Rough figures, taken from calculations and perturbed at random

## β-Ga2O3, Ti at a Ga site paired with Zn replacing a Ga atom
approximate HSE06 results
energy of the +1/0 transition below the conduction band bottom: 3.61 eV

## polar orthorhombic HfO2, V_O defect next to Al occupying one Hf site
approximate HSE06 results
-1/-3 charge-state transition energy above the VBM: 5.83 eV

## alpha-quartz SiO2 in P3221, aluminum substituting for silicon paired with a gallium atom occupying a silicon site
approximate HSE06 results
remark: the host may rearrange around Al_Si–Ga_Si(+1)
transition level above valence band (+1/0): 0.33 eV

## wurtzite GaN in P63mc, O at a site normally held by N directly beside the Zn_Ga substitutional defect
approximate HSE06 results
binding energy (Fermi level at mid-gap): 0.93 eV

## bixbyite In2O3, complex of substitutional Ge on the In sublattice and a H interstitial
approximate HSE06 results
binding energy with pair and constituents neutral: 0.29 eV

## wurtzite AlN, H_i-N_i complex
approximate HSE06 results
pair binding energy (H_i(+1) + N_i(+1) → H_i–N_i(+2)): -0.29 eV

## Al2O3, mobile interstitial As with charge +5, corundum
approximate r2SCAN results
remark: r2SCAN's barrier changed by +0.56 eV from the smaller supercell to the larger, so it may not be converged in the cell's size
diffusion barrier (in all three dimensions): 3.74 eV

## 4H-SiC, Ga at a Si site beside Cl in place of one C atom
approximate HSE06 results
CBM-referenced depth of ε(+2/+1): 0.69 eV

## α-quartz GeO2 in P3121, substitutional Hf on the Ge site and the Al-on-Ge substitution on neighbouring sites
approximate HSE06 results
ε(0/-1) − E_V: 0.88 eV

## HfZrO4 in Pc, C on O's site next to F on O's site, an ordered alloy
approximate HSE06 results
binding energy (positive if they attract) (between neutral defects): 2.66 eV

## zinc-blende GaAs, complex of Mg occupying one Ga site and the Mg_Ga substitutional defect at nearest-neighbour separation
approximate HSE06 results
binding energy (attraction positive) for Mg_Ga(-1) + Mg_Ga(-1) → Mg_Ga–Mg_Ga(-2): -0.27 eV

## m-ZrO2, Ga on the Zr site paired with an extra, interstitial F atom
approximate HSE06 results
remark: Ga_Zr–F_i(+1) can rearrange into a lower defect; a lower state of Ga_Zr–F_i(+1) may be missing
(+1/0) level measured from the valence band maximum: 0.29 eV